Estimates for ideal, clean interfaces

cubic MgAl2O4(110)/perovskite CaSnO3(001) junction by ML-r2SCAN+rVV10 → work of separation 2.7 J m⁻²
cubic SrS(100)/sodalite-type Ca4Al6O13(100) junction by ML-r2SCAN+rVV10 → work of separation 1 J m⁻²
cubic Ir3Ge7(110)/orthorhombic VB(111) junction by ML-r2SCAN+rVV10 → work of separation 3.1 J m⁻²
tetragonal TiSb2(112)/tetragonal MoO2(101) junction by ML-r2SCAN+rVV10 → work of separation 2.1 J m⁻²
tetragonal Ba2SnO4(001)/cubic BaSe(100) junction by ML-r2SCAN+rVV10 → work of separation 0.4 J m⁻²
P63mc InN(11-20) on R-3m CuCrO2(1-102) by ML-r2SCAN+rVV10 → work of separation 1.5 J m⁻²
fluorite-type DyH2(111)/hexagonal CuS(0001) junction by ML-r2SCAN+rVV10 → work of separation 2.8 J m⁻²
rhombohedral Sb2Te3(0001)/orthorhombic RuP2(001) junction by ML-r2SCAN+rVV10 → work of separation 1 J m⁻²